## orthorhombic Ta₃N₅(110)/triclinic CaGe₂O₅(101̄) stack, lattice match 2
ML-r2SCAN+rVV10 with HSE06 band edges results
valence offset (film less substrate): 1.76 eV

## hexagonal Sc₂O₂S(0001)/trigonal BiPO₄(0001) stack
ML-r2SCAN+rVV10 with HSE06 band edges results
valence offset (film less substrate): 1.75 eV